Values estimated by a neural network for known or invented materials (not first-principles results)

[ML-r2SCAN] Cu₂Zr(112̄4) (P6/mmm): workfunction = 3.86 eV
[ML-r²SCAN+rVV10] amorphous Al₀.₆₉Ta₀.₃₁O₁.₂₁N₀.₄ (remark: a learned potential made the glass): mass density = 5.47 g/cm^3
[ML-r2SCAN] TiSb on CdSe(0001): areal energy density of the interface = -0.03 J m-2
[ML-r²SCAN+rVV10] Zn(0001) on Ti-ended Ti2SC(0001) (211 MAX structure) (remark: this method failed a lab check): work of interfacial separation per unit area = 3.41 J m-2
[ML-r²SCAN+U] WHgO₄ (P2/m): shear modulus G = 27.5 GPa
[ML-r²SCAN+rVV10] Ba2AuHfSe5 (Cmc21): formation energy from the elements = -1.58 eV/atom
[ML-HSE06] Zr₇MoP₁₆O₅₆ (P1): estimated energy band gap = 2.25 eV
[ML-r²SCAN+rVV10] BAs(100) on top of Nb₂GaC(0001) (remark: this method failed a lab check): interface separation energy = 4.01 J m-2